A fitted model's guesses

crystal & symmetry & system & functional & result \\
\hline
ordered SnSe1.5S0.5 & Pa-3 & - & ML-HSE06 & reflectivity below the band gap 0.25 \\
SnZn3O & Imma & - & ML-r²SCAN+rVV10 & reflectance at a wavelength of 450 nm 60 % \\
PdRuWSN4 & Cmcm & - & ML-r²SCAN+rVV10 & cohesive energy 5.3 eV/atom \\
Sc3YS6 & P2_1/m & 300 K & ML-r2SCAN & phonon thermal conductivity (κph) 3.5 W/(m K) \\
BaPtO3 & P21/c & (010) surface, from the bulk band edges & ML-HSE06 & conduction band minimum below the vacuum level 1.9 eV \\
Sn2Zn2Cu2La & R-3m & - & ML-r2SCAN & solar energy absorption of an opaque layer 43 % \\
TiSiH16C18Se2O2 & P6_3mc & - & ML-r²SCAN with spin–orbit coupling & spin-orbit-induced spin splitting in the conduction band 0 meV \\
Os2SnO5 & P3m1 & - & ML-r²SCAN+rVV10 & unsigned degree of spin polarisation at EF 2 % \\